# Properties predicted by machine learning (not simulated directly)

ML-r2SCAN+rVV10 run on amorphous Zn20Sb4S48Te28 (remark: a learned potential made the glass) finished: formation energy = -0.23 eV/atom
ML-r2SCAN with hybrid band edges run on SiGe/Ta0.7B0.3O2.2 interface (remark: a learned potential made the glass; this method failed a lab check) finished: electron barrier = 1.05 eV
ML-r2SCAN+rVV10 run on BiTaO4 in Pbcn, (111) surface finished: surface energy = 0.90 J/m2
ML-r2SCAN+rVV10 run on Bi3B4Br5 in R3, no. 146 finished: formation energy = -0.36 eV/atom